triclinic Y5La3O12 (P1, triclinic) / ML-GW (G₀W₀@r2SCAN) / predicted VBM–CBM gap: 5.9 eV
orthorhombic GaVAl4O10 (Pmc21, orthorhombic) / ML-DFT-HSE06 / predicted VBM–CBM gap: 3.5 eV
YBiCu2O2S2 (P4mm) / ML-DD-r2SCANH with spin-orbit coupling / predicted VBM–CBM gap: 1.4 eV
orthorhombic Ta2ZrOP4 (Cmcm, orthorhombic) / ML-DFT-HSE06 / predicted VBM–CBM gap: 0.0 eV
MnAlB3O7 (Cmme) / ML-DFT-HSE06 / predicted VBM–CBM gap: 5.5 eV
Ca6Ni2Pd3Se3S10 (Fdd2) / ML-DFT-HSE06 / predicted VBM–CBM gap: 1.1 eV
orthorhombic Au2SrGeSe4 (C2221, orthorhombic) / ML-DFT-HSE06 / predicted VBM–CBM gap: 1.2 eV
cubic PaInRa2O6 (Fm-3m, cubic) / ML-DFT-HSE06 / predicted VBM–CBM gap: 5.3 eV
SnCaMgF6 (Imma) / ML-DFT-HSE06 / predicted VBM–CBM gap: 5.2 eV
orthorhombic CdCu3SbS5 (Pnma, orthorhombic) / ML-DFT-HSE06 / predicted VBM–CBM gap: 0.8 eV
trigonal EuSOF5 (P-3m1, trigonal) / ML-DFT-HSE06 / predicted VBM–CBM gap: 2.2 eV
C7H7Cl2N (P21/c) / ML-DFT-HSE06 / predicted VBM–CBM gap: 4.1 eV
triclinic Cu3V6Na9O20 (P1, triclinic) / ML-DFT-HSE06 / predicted VBM–CBM gap: 2.3 eV
monoclinic Ag5SbO6 (C2/m, monoclinic) / ML-DFT-HSE06 / predicted VBM–CBM gap: 0.0 eV
tetragonal CaRb2Cl2I2 (I4/mmm, tetragonal) / ML-DFT-HSE06 / predicted VBM–CBM gap: 5.4 eV
TiNb2WO10 (P21/m) / ML-GW (G₀W₀@r2SCAN) / predicted VBM–CBM gap: 3.7 eV
monoclinic As2O5Te (C2/c, monoclinic) / ML-DFT-HSE06 / predicted VBM–CBM gap: 4.0 eV
monoclinic Mn2Cu2Mo3P6PtO28 (P21/c, monoclinic) / ML-DFT-HSE06 / predicted VBM–CBM gap: 1.8 eV
tetragonal Zn2CdMg2S5 (I-4m2, tetragonal) / ML-DD-RSH-CAM with spin-orbit coupling / predicted VBM–CBM gap: 4.2 eV
orthorhombic WSnZnMgO7 (P21212, orthorhombic) / ML-DFT-HSE06 / predicted VBM–CBM gap: 4.2 eV
cubic Mn4K3LaO12 (Im-3, cubic) / ML-DFT-HSE06 / predicted VBM–CBM gap: 0.0 eV
triclinic Si16S31 (P1, triclinic) / ML-DFT-HSE06 / predicted VBM–CBM gap: 3.3 eV
Ruddlesden-Popper Zr2Ba3S7 (I4/mmm, tetragonal) / ML-DFT-HSE06 / predicted VBM–CBM gap: 1.2 eV
monoclinic ReTl2RbCl8 (P2/m, monoclinic) / ML-DFT-HSE06 / predicted VBM–CBM gap: 0.5 eV